# Learned estimates of DFT results for materials that may not exist (not calculations)

CsLiO (I4/mmm, no. 139), H$_{\mathrm{i}}$ center by ML-DD-RSH-CAM (remark: further charges may be stable) => (0/1−) CTL above the VBM 4.5 eV
Sr5Mg5Ge2P4 (F-43m), Sr on P's site by ML-HSE06 (remark: further charges may be stable) => (0/1−) CTL above the VBM 1.0 eV
LiScTe2 (R-3m), Te on Li's site by ML-r²SCAN with HSE06 band edges (remark: further charges may be stable) => (0/1−) CTL above the VBM 0.7 eV
CdGaON (Pca2$_1$, no. 29), Cl$_{\mathrm{O}}$ center by ML-r²SCAN with HSE06 band edges (remark: further charges may be stable) => (0/1−) CTL above the VBM 2.1 eV
Zn7Si3O12Te (P-43n), Te vacancy by ML-r²SCAN with HSE06 band edges (remark: further charges may be stable) => (0/1−) CTL above the VBM 3.7 eV
ordered inverse spinel MgGa$_2$O$_4$ (P4$_1$22, no. 91), Pd$_{\mathrm{Ga}}$ center by ML-r²SCAN with HSE06 band edges (remark: further charges may be stable) => (0/1−) CTL above the VBM 4.0 eV
Li$_2$MgSiSe$_3$S (Cm, no. 8), v$_{\mathrm{Se}}$ center by ML-DD-RSH-CAM (remark: further charges may be stable) => (0/1−) CTL above the VBM 3.8 eV
Si$_6$H$_4$Na$_2$N$_2$O$_5$ (P2$_1$/c, no. 14), v$_{\mathrm{N}}$ center by ML-HSE06 (remark: further charges may be stable) => (0/1−) CTL above the VBM 3.4 eV